Q: What does ML-r²SCAN shifted to the HSE06 gap give for Sr10O25As6 in No. 143?
A: The direct absorption edge (α = 1 μm⁻¹) is 4.68 eV.

Q: What does ML-r²SCAN + SOC give for C18H12O4S4 in P-1?
A: The conduction band spin-splitting energy is 0.0 meV.